Surrogate-model predictions

Within surrogate HSE06, substitutional Ti on the Hf site directly beside W at a site normally held by Hf in monoclinic HfO2 is found to have a reaction energy gain for Ti_Hf(-1) + W_Hf(0) → Ti_Hf–W_Hf(-1) of 0.04 eV.
Sb on C's site next to interstitial O in 4H-SiC in P63mc was studied in ML-HSE06, where its association energy for Sb_C(+1) + O_i(0) → Sb_C–O_i(+1) equals 0.12 eV.
Within surrogate HSE06, the S_O-H_i complex in sapphire (Al2O3) is found to have a binding energy (positive if they attract) (S_O(+4) + H_i(+1) → S_O–H_i(+5)) of -0.99 eV.
Within ML-estimated HSE06, Cl on the N sublattice next to C occupying one Ga site in wurtzite GaN is found to have a binding energy (positive if they attract) (between neutral defects) of 2.25 eV.
The O_Si-S_Si pair in diamond cubic Si in Fd-3m was studied in ML-HSE06, where its association energy for O_Si(+1) + S_Si(+1) → O_Si–S_Si(+2) equals 2.55 eV.
Within surrogate HSE06, one Li atom in an interstitial position directly beside P on the O sublattice in β-Ga2O3 in C2/m is found to have a binding energy (positive if they attract) (P_O(+1) + Li_i(+1) → P_O–Li_i(+2)) of -0.07 eV.